BaBiVO5 (space group Cm) by ML-r²SCAN (remark: without LO-TO splitting) -> highest zone-center phonon frequency 878 cm-1
Ag3Hg2Ga3Te8 (space group P-4, No. 81) by ML-r²SCAN+rVV10 (remark: without LO-TO splitting) -> highest zone-center phonon frequency 207 cm-1
Na4Cr2O8·3H2O (space group Fdd2, No. 43) by ML-r²SCAN (remark: without LO-TO splitting) -> highest zone-center phonon frequency 3562 cm-1
RbLi3Y2O5 (space group Cmcm, No. 63) by ML-HSE06 (remark: without LO-TO splitting) -> highest zone-center phonon frequency 683 cm-1
BaTlZnCd2I9 (space group Cmmm, No. 65) by ML-r²SCAN (remark: without LO-TO splitting) -> highest zone-center phonon frequency 179 cm-1
silver orthovanadate (Ag3VO4) (space group R3m, No. 160) by ML-r²SCAN0 (remark: without LO-TO splitting) -> highest zone-center phonon frequency 849 cm-1
LaAg3S3 (space group R-3, No. 148) by ML-r²SCAN+rVV10 (remark: without LO-TO splitting) -> highest zone-center phonon frequency 281 cm-1
K3NaMg2Si2O8 (space group Pca2_1, No. 29) by ML-r²SCAN+rVV10 (remark: without LO-TO splitting) -> highest zone-center phonon frequency 1017 cm-1
Pt2IBr3N4 (space group C2/m, No. 12) by ML-r²SCAN+rVV10 (remark: without LO-TO splitting) -> highest zone-center phonon frequency 2027 cm-1
CaAg2SnF8 (space group P2/m) by ML-r²SCAN (remark: without LO-TO splitting) -> highest zone-center phonon frequency 550 cm-1
Ta3Pd2 (space group P4/mbm, No. 127) by ML-r²SCAN (remark: without LO-TO splitting) -> highest zone-center phonon frequency 230 cm-1
La2O2S (space group Cmc21) by ML-r²SCAN+rVV10 (remark: without LO-TO splitting) -> highest zone-center phonon frequency 455 cm-1
Sc6Al5Ga8Co2Mo (space group P1) by ML-r²SCAN (remark: without LO-TO splitting) -> highest zone-center phonon frequency 348 cm-1
Ba3CoO5 (space group P4/ncc) by ML-r²SCAN (remark: without LO-TO splitting) -> highest zone-center phonon frequency 698 cm-1
Ca6HfO8 (space group Fm-3m) by ML-r²SCANh (remark: without LO-TO splitting) -> highest zone-center phonon frequency 598 cm-1
Mg5V3O12F (space group P312, No. 149) by ML-r²SCAN (remark: without LO-TO splitting) -> highest zone-center phonon frequency 936 cm-1